Calculated results with some random noise added

{"compound": "GaSb", "space_group": "F-43m", "system": "Ti migration by the vacancy mechanism, zinc-blende, on Ga's site, paired with a vacancy of Ga, charge -2", "method": "approximate DFT-r2SCAN", "energy barrier for three-dimensional migration [eV]": 1.31}
{"compound": "wurtzite GaN", "space_group": "P63mc", "system": "interstitial F next to interstitial H", "method": "approximate DFT-HSE06", "remark": "F_i–H_i can rearrange into a lower defect; F_i can rearrange into a lower defect", "E_bind for F_i[0] + H_i[+] -> (F_i–H_i)[+] (positive means attraction) [eV]": 0.66}